Predictions of a model fitted to DFT for known or invented materials (not first-principles results).

With ML-r²SCAN+rVV10, we obtain for K2B2S7 (#15) (temperature: 300) an isotopically pure average lattice thermal conductivity at 300 K (r2SCAN, BTE) of 1.15 W/m-K.
Calculations on K4OsRuCl10O (#2) (T = 300 K) with ML-r²SCAN+rVV10 yield an isotopically pure κ_ph of 0.59 W/m-K.
With ML-DFT-r2SCAN, we obtain for Ca2YNbO6 (#14) (T = 300 K) an isotopically pure κ_ph of 2.97 W/m-K.
With ML-DFT-r2SCAN, we obtain for Ba2ZnN2 (#139) (T = 300 K) an isotopically pure κ_ph of 2.84 W/m-K.
With ML-DFT-r2SCAN, we obtain for SrPtF6 (#163) (T = 300 K) an isotopically pure κ_ph of 1.02 W/m-K.
With ML-DFT-r2SCAN, we obtain for KCdAsO4 (P-1) an isotopically pure average lattice thermal conductivity at 300 K (r2SCAN, BTE) of 1.26 W/m-K.
Calculations on Ca3BP3 (#148) (T = 300 K) with ML-DFT-r2SCAN yield an isotopically pure κ_ph of 4.2 W/m-K.
With ML-r²SCAN+rVV10, we obtain for CdSeS (#198) (T = 300 K) an isotopically pure κ_ph of 1.94 W/m-K.